Calculated results with some random noise added

According to approximate HSE06, C on S's site next to Ta on W's site in 2H-WS2 in P63/mmc has a complex binding energy (C_S^1- + Ta_W^1- → (C_S-Ta_W)^2-, > 0 is attractive) of -0.62 eV.
According to approximate HSE06, a nitrogen dopant on an oxygen site neighboring a gallium vacancy in β-Ga2O3 (remark: N_O–v_Ga can rearrange into a lower defect; v_Ga can rearrange into a lower defect) has a complex binding energy (neutral defects, > 0 is attractive) of 2.9 eV.
According to approximate HSE06, a phosphorus dopant on a silicon site neighboring a nitrogen vacancy in β-Si3N4 (remark: P_Si–v_N can rearrange into a lower defect) has a complex binding energy (P_Si^1- + V_N^2- → (P_Si-V_N)^3-, > 0 is attractive) of 2.46 eV.
At the approximate HSE06 level, Si on Al's site next to Zr on Al's site in α-Al2O3 in R-3c shows a complex binding energy (Si_Al^1+ + Zr_Al^1+ → (Si_Al-Zr_Al)^2+, > 0 is attractive) of -0.37 eV.
According to approximate HSE06, As on Si's site next to S on Si's site in diamond cubic Si in Fd-3m has a complex binding energy (Fermi level at the valence band maximum, > 0 is attractive) of -0.01 eV.
At the approximate HSE06 level, a nitrogen dopant on an oxygen site neighboring fluorine in an interstitial position in monoclinic HfO2 in P2_1/c, no. 14 (remark: N_O–F_i can rearrange into a lower defect; F_i can rearrange into a lower defect) shows a complex binding energy (Fermi level at the conduction band minimum, > 0 is attractive) of 0.22 eV.
According to approximate HSE06, Al on Ti's site next to F on O's site in rutile TiO2 in P42/mnm (remark: sensitive to the host's soft mode) has a complex binding energy (Fermi level at the host's own trapped electron's level, > 0 is attractive) of 0.04 eV.
According to approximate HSE06, a carbon dopant on a gallium site neighboring a nitrogen vacancy in wurtzite GaN (remark: C_Ga–v_N can rearrange into a lower defect) has a complex binding energy (C_Ga^1+ + V_N^1+ → (C_Ga-V_N)^2+, > 0 is attractive) of 1.1 eV.
According to approximate HSE06, a nitrogen dopant on an oxygen site neighboring a zirconium dopant on a lanthanum site in hexagonal La2O3 in P-3m1, no. 164 has a complex binding energy (Fermi level in the middle of the gap, > 0 is attractive) of 0.81 eV.
At the approximate HSE06 level, a single vacancy neighboring fluorine in an interstitial position in diamond-cubic Ge in Fd-3m, no. 227 shows a complex binding energy (neutral defects, > 0 is attractive) of 2.1 eV.
According to approximate HSE06, F on O's site next to N on O's site in cubic Sc2O3 in Ia-3 (remark: the host may rearrange around F_O–N_O(+5)) has a complex binding energy (F_O^1+ + N_O^4+ → (F_O-N_O)^5+, > 0 is attractive) of -0.88 eV.
At the approximate HSE06 level, a molybdenum dopant on an indium site neighboring a nitrogen dopant on an oxygen site in bixbyite In2O3 (remark: the host may rearrange around Mo_In–N_O(+4)) shows a complex binding energy (Mo_In^3+ + N_O^1+ → (Mo_In-N_O)^4+, > 0 is attractive) of -0.38 eV.